Machine-learning estimates, not calculations

Pm-3m NbIr3(110) on I-42d ZnGeAs2(110); surrogate r2SCAN+rVV10 (remark: this method failed a lab check: work of separation); ideal work of separation (W_sep): 3.61 J/m²
Pm-3m TbMg(111) on Pm-3m YbPd(111); surrogate r2SCAN+rVV10; ideal work of separation (W_sep): 2.37 J/m²
SiC(110) (F-43m)/tetragonal CuPN2(101); surrogate r2SCAN+rVV10; ideal work of separation (W_sep): 3.23 J/m²
hexagonal Ti3Se4(10-10)/cubic BeSe(110); surrogate r2SCAN+rVV10 (remark: this method failed a lab check: work of separation); ideal work of separation (W_sep): 0.99 J/m²
Fm-3m CdO(100) on R-3m CdCl2(0001); surrogate r2SCAN+rVV10; ideal work of separation (W_sep): 0.37 J/m²
trigonal Ag2BaS2(0001)/orthorhombic Sn2S3(001); surrogate r2SCAN+rVV10; ideal work of separation (W_sep): 0.42 J/m²
orthorhombic Mo2C(111)/cubic Ir(100); surrogate r2SCAN+rVV10; ideal work of separation (W_sep): 5.2 J/m²
Fm-3m TaN(100) on P63/mmc Ti3SiC2(10-12); surrogate r2SCAN+rVV10; ideal work of separation (W_sep): 3.26 J/m²
cubic BN(110)/monoclinic LiTa3O8(110); surrogate r2SCAN+rVV10; ideal work of separation (W_sep): 1.5 J/m²
hexagonal CoSn(10-10)/hexagonal NbSe2(0001); surrogate r2SCAN+rVV10; ideal work of separation (W_sep): 1.3 J/m²
cubic MgSe2(110)/tetragonal MgF2(110); surrogate r2SCAN+rVV10; ideal work of separation (W_sep): 1.09 J/m²
hexagonal YCu5(10-10)/hexagonal CrSb(0001); surrogate r2SCAN+rVV10; ideal work of separation (W_sep): 2.37 J/m²